Surrogate-model predictions

Calculations on Lu on Hf's site next to N on O's site in monoclinic HfO2 [P21/c] with ML-HSE yield a binding energy of the complex for Lu(Hf)^- + N(O)^- ⇌ (Lu(Hf)–N(O))^2- (positive means attraction) of -0.42 eV.